Predictions of a model fitted to DFT for possibly hypothetical materials (not calculations)

[ML-DFT-r2SCAN] BaCu3S3 (R-3): ħω_p,min = 0.97 eV
[ML-DFT-r2SCAN] Ba2CoN2 (I4/mmm): elastic tensor component C13 = 39 GPa
[ML-r2SCAN shifted to the HSE06 gap] BaAl2Se4 (I-42m): ordinary-ray index of refraction at a wavelength of 589 nm = 2.34
[ML-r2SCAN+rVV10 with HSE06 band edges] tetragonal CuGaS2(101) deposited on cubic Cs2SnCl6(110): conduction band offset ΔEc (positive if lower in Cs2SnCl6) = 1.11 eV